Task: estimate the ML-r²SCAN result for a-As$_{0.14}$Te$_{0.65}$Se$_{0.21}$ (remark: a learned potential made the glass).
Answer: total dielectric constant (electronic + ionic) 29

Q: What does an ML model of a dielectric-dependent hybrid with spin–orbit coupling give for β-AlGaO3/β-Al0.25In0.5Ga1.25O3 on β-In0.25Ga1.75O3(−201) (remark: this method failed a lab check)?
A: The E$_{v}$(β-AlGaO$_{3}$) - E$_{v}$(β-Al$_{0.25}$In$_{0.5}$Ga$_{1.25}$O$_{3}$) is -0.4 eV.